Estimates for ideal, clean interfaces

estimated r²SCAN+rVV10 predicts that Pnma NdScO3(101) on Fd-3m ZnCr2O4(100) has an ideal work of separation of 2.69 J m⁻².
estimated r²SCAN+rVV10 gives hexagonal Re (10-10)/layered antiperovskite Na4OI2 (001) (remark: this method failed a lab check: work of separation) an ideal work of separation of 0.69 J m⁻².
estimated r²SCAN+rVV10 predicts that cubic YB12 (111)/cubic YIr2 (111) has an ideal work of separation of 5.78 J m⁻².
estimated r²SCAN+rVV10 gives the N-terminated MoN (11−20) (δ-MoN structure)/Fe (110) interface (remark: this method has passed no lab check, and failed one on pairs that react) an ideal work of separation of 2.64 J m⁻².
estimated r²SCAN+rVV10 gives the TaN-terminated Ta2N (10−11) (ε-Fe2N structure)/Pb (111) interface (remark: this method has passed no lab check, and failed one on pairs that react) an ideal work of separation of 1.55 J m⁻².
estimated r²SCAN+rVV10 gives trigonal Sc2C (0001)/cubic Fe (100) an ideal work of separation of 3.26 J m⁻².
estimated r²SCAN+rVV10 predicts that pyrochlore Bi2Ir2O7 (100)/C49 ZrSi2 (001) has an ideal work of separation of 2.88 J m⁻².
estimated r²SCAN+rVV10 gives cubic BaMoO3 (111)/tetragonal KAgO (101) (remark: this method failed a lab check: work of separation) an ideal work of separation of 1.49 J m⁻².